Surrogate-model predictions for possibly hypothetical materials (not simulated directly)

We ran ML-r2SCAN+rVV10 shifted to the HSE06 gap on K1 Pr1 S4 Si1 (P2₁) and found that its direct absorption onset at α = 10 μm⁻¹ is 4.34 eV.
When Cs1 K2 Po4 Ta1 (I-42m) is calculated with ML-r2SCAN shifted to the HSE06 gap+SOC, the direct absorption onset at α = 10 μm⁻¹ is 1.82 eV.
We ran ML-r2SCAN+rVV10 on melt-quenched amorphous Mo₇₇Zr₁₇H₆ (mass density 2.476 g cm⁻³) (remark: a learned potential made the glass) and found that its average bond length d_avg is 2.522 Å.
When Hf incorporated on the Sb sublattice (HfSb) in Al2 In1 Sb3 (Cc) is calculated with ML-r2SCAN+rVV10 with HSE06 band edges (remark: further charges may be stable), the (0/-1) charge transition level below the CBM is 1.18 eV.
When melt-quenched amorphous Ge₁₃As₂₈Se₅₉ is calculated with ML-r2SCAN+rVV10 (remark: a learned potential made the glass), the average bond length d_avg is 2.414 Å.
When Mn6SbAs2Au3S12 (I-4) is calculated with ML-r2SCAN, the maximum sphere-projected spin moment is 4.01 Bohr magnetons.
We ran ML-r2SCAN on ordered PtSe₀.₂₅S₀.₇₅ (P-4m2) and found that its Young's modulus of elasticity is 89 GPa.
We ran ML-r2SCAN+rVV10 on a trigonal La₂O₂S(01-11)/rhombohedral AgInO₂(01-12) junction and found that its minimum distance across the interface d_min is 2.20 Å.